Estimates, from a fitted model

ML-estimated formation enthalpy [eV/atom]:
MnGe2: -0.07
CsCdH3: -0.15
Pt5S: -0.04
GeH<sub>2</sub>O: -0.67
Ho<sub>0.9</sub>C<sub>0.1</sub>CaO<sub>2.968</sub>: -3.44
GaRuCo<sub>2</sub>: -0.21
LiCdN [F-43m]: -0.20
CdIr<sub>3</sub>O<sub>6</sub>: -0.89